# Approximate values from a learned model

Formula & Symmetry & Method & Result \\
\hline
Tl2InTaS5 & No. 12 & ML-r²SCAN & mh* 0.79 m0 \\
TlAuNpSe3 & Cmcm & ML-HSE06 & estimated bandgap 1.30 eV \\